1. crystalline Tc<sub>3</sub>Ta deposited on HfO<sub>2</sub>: ML-r²SCAN (remark: a learned potential made the glass) unrelaxed W<sub>sep</sub> 2.77 J/m^2
2. crystalline Nb3Ir on amorphous HfO2: ML-r²SCAN (remark: a learned potential made the glass) unrelaxed W<sub>sep</sub> 3.31 J/m^2
3. Os3Pt on amorphous ZrO2 with 7 O/nm² between them: ML-r²SCAN (remark: a learned potential made the glass) unrelaxed W<sub>sep</sub> 2.02 J/m^2
4. Y<sub>3</sub>Pb deposited on HfO<sub>2</sub>: ML-r²SCAN (remark: a learned potential made the glass) unrelaxed W<sub>sep</sub> 3.31 J/m^2
5. largely disordered La3Mo on amorphous SiO2: ML-r²SCAN (remark: a learned potential made the glass) unrelaxed W<sub>sep</sub> 3.20 J/m^2
6. Sc3Co on amorphous Al2O3: ML-r²SCAN (remark: a learned potential made the glass) unrelaxed W<sub>sep</sub> 3.80 J/m^2
7. crystalline Hf<sub>3</sub>IrC<sub>4</sub> deposited on Al<sub>2</sub>O<sub>3</sub>, interfacial oxygen 7 nm⁻²: ML-r²SCAN (remark: a learned potential made the glass) unrelaxed W<sub>sep</sub> 1.90 J/m^2
8. Ti<sub>3</sub>Ag deposited on ZrO<sub>2</sub>: ML-r²SCAN (remark: a learned potential made the glass) unrelaxed W<sub>sep</sub> 3.63 J/m^2
9. Fe3Ca on amorphous ZrO2: ML-r²SCAN (remark: a learned potential made the glass) unrelaxed W<sub>sep</sub> 2.76 J/m^2
10. largely disordered Zn<sub>3</sub>Nb deposited on Al<sub>2</sub>O<sub>3</sub>, interfacial oxygen 7 nm⁻²: ML-r²SCAN (remark: a learned potential made the glass) unrelaxed W<sub>sep</sub> 2.69 J/m^2
11. CoSb deposited on SiO<sub>2</sub>: ML-r²SCAN (remark: a learned potential made the glass) unrelaxed W<sub>sep</sub> 0.04 J/m^2
12. largely disordered Sc<sub>3</sub>Sn deposited on Al<sub>2</sub>O<sub>3</sub>: ML-r²SCAN (remark: a learned potential made the glass) unrelaxed W<sub>sep</sub> 3.83 J/m^2